These calculated values have been blurred a little, so none is exact

Crystal  Symmetry  Case  Functional  Remark  Result
alpha-GaN  -  nearest-neighbor pair of a missing nitrogen atom and beryllium in place of one gallium atom  approximate HSE06  -  thermodynamic charge transition level (+2/0) from the valence band 0.68 eV
baddeleyite-type HfO2  -  Lu atom occupying a Hf site paired with a Cu interstitial  approximate HSE06  -  transition level for +2/+1 relative to the VBM 0.55 eV
4H-SiC  -  silicon vacancy  approximate HSE06  v_Si(+1) can rearrange into a lower defect; v_Si can rearrange into a lower defect; at or just beyond a band edge in HSE06  ε(+1/0) referenced to the valence band edge -0.02 eV
HfZrO4  Pc  O atom at an interstitial site beside Si substituting for Hf, an ordered alloy  approximate HSE06  -  E(0/-2) − E_VBM 2.43 eV
hexagonal La2O3  -  Ge_La-H_i complex  approximate HSE06  the host may rearrange around Ge_La–H_i(0)  +2/0 charge-state transition energy above the VBM 3.44 eV
monoclinic Ga2O3  -  nearest-neighbor pair of S replacing an O atom and Hf substituting for Ga  approximate HSE06  -  +3/+1 level, VBM-referenced 0.79 eV
Si-I  -  Pt_Si-S_Si pair  approximate HSE06  -  transition level above valence band (+2/+1) 0.32 eV
wurtzite ZnO  P63mc  Cu on Zn's site next to F on O's site  approximate HSE06  -  +1/0 thermodynamic level (from VBM) 2.13 eV
alpha-Al2O3  -  F_O-Hf_Al pair  approximate HSE06  -  location of ε(+1/0) above the valence band edge 6.52 eV
diamond  -  1NN complex of the P_C substitutional defect with an interstitial C atom  approximate HSE06  P_C–C_i(+1) is lower with its parts further apart  transition level above valence band (+2/+1) -0.06 eV